Machine-learning estimates, not calculations

compound; symmetry; case; method; remark; result
hexagonal germanium dioxide; -; Be(Ge)-Li(Ge) pair; surrogate HSE; shallow levels aren't counted; triple acceptor level (2-/3-) above E_v 3.9 eV
2H-MoS2; P63/mmc; Hf on Mo's site next to Y on Mo's site; ML-predicted HSE; shallow levels aren't counted; triple acceptor level (2-/3-) above E_v 1.15 eV
ferroelectric orthorhombic hafnium oxide; -; complex formed by an In-on-Hf substitution and a vanadium interstitial; surrogate HSE; shallow levels aren't counted; triple donor level (3+/2+) above E_v 0.21 eV
wurtzite zinc oxide; -; S(O)-Sn(Zn) pair; surrogate HSE; shallow levels aren't counted; double donor level (2+/1+) above E_v 2.37 eV
wurtzite aluminum nitride; -; Li(Al)-Co(i) pair; surrogate HSE; shallow levels aren't counted; donor level (1+/0) above E_v 1.51 eV
monoclinic ZrO2; P21/c; Ge on Zr's site next to Te on O's site; ML-HSE; shallow levels aren't counted; transition level (8+/6+) above E_v 0.1 eV
low quartz (silica); -; F(O)-Zn(Si) pair; estimated HSE; shallow levels aren't counted; transition level (1-/3-) above E_v 7.64 eV
4H-SiC; P63mc; Pt on C's site next to interstitial Cl; ML-HSE; shallow levels aren't counted; triple donor level (3+/2+) above E_v 0.3 eV
β-silicon nitride; -; P(N)-Zn(Si) pair; surrogate HSE; shallow levels aren't counted; double acceptor level (1-/2-) above E_v 2.88 eV
cubic CaF2 (calcium fluoride); Fm-3m, #225; K(Ca)-N(F) pair; surrogate HSE; shallow levels aren't counted; acceptor level (0/1-) above E_v 3.84 eV
bixbyite indium oxide; Ia-3, #206; Ag(In)-v(In) pair; estimated HSE; shallow levels aren't counted; donor level (1+/0) above E_v 0.92 eV
monoclinic InGaZnO4 (IGZO); P2/m, #10; Li(Zn)-Mg(In) pair, an ordered alloy; ML-estimated HSE; shallow levels aren't counted; double acceptor level (1-/2-) above E_v 1.09 eV
monoclinic ordered Hf0.5Zr0.5O2; Pc, #7; Mn(Hf)-W(Zr) pair, an ordered alloy; ML-predicted HSE; shallow levels aren't counted; acceptor level (0/1-) above E_v 3.51 eV
β-gallium oxide; C2/m, #12; complex formed by a W-on-Ga substitution and a vanadium interstitial; ML-predicted HSE; shallow levels aren't counted; donor level (1+/0) above E_v 3.73 eV
tungstenite (tungsten disulfide); P63/mmc, #194; Hf(W)-Te(S) pair; ML-HSE; shallow levels aren't counted; acceptor level (0/1-) above E_v 0.27 eV
α-gallium nitride; -; Ca(Ga)-W(Ga) pair; ML-HSE; shallow levels aren't counted; donor level (1+/0) above E_v 2.38 eV
hexagonal lanthanum oxide; -; K(La)-Mn(i) pair; estimated HSE; shallow levels aren't counted; triple donor level (3+/2+) above E_v 0.92 eV
alpha-alumina; R-3c, #167; Fe(Al)-Si(Al) pair; ML-HSE; shallow levels aren't counted; triple acceptor level (2-/3-) above E_v 7.77 eV
h-BN; P63/mmc; Al on B's site next to Mn on B's site; ML-predicted HSE; shallow levels aren't counted; double donor level (2+/1+) above E_v 0.53 eV
zinc-blende ZnSe; F-43m; B on Zn's site next to interstitial Cu; ML-predicted HSE; shallow levels aren't counted; transition level (2+/0) above E_v 1.67 eV
zinc blende ZnS; -; C(S)-v(Zn) pair; ML-estimated HSE; shallow levels aren't counted; triple donor level (3+/2+) above E_v 0.13 eV
diamond cubic Si; Fd-3m; Se on Si's site next to interstitial Co; ML-HSE; shallow levels aren't counted; donor level (1+/0) above E_v 1.02 eV
rutile (titanium dioxide); -; Te(O)-Y(Ti) pair; ML-predicted HSE; shallow levels aren't counted; transition level (6+/5+) above E_v 0.25 eV
rutile tin dioxide; -; Ca(Sn)-Zn(Sn) pair; estimated HSE; shallow levels aren't counted; donor level (1+/0) above E_v 0.35 eV